Task: estimate the ML-HSE06 result for a N atom occupying an O lattice site (NO) in TeSO4 (space group Cc, no. 9) (remark: further charges may be stable).
Answer: transition level above valence band (+1/0) 0.71 eV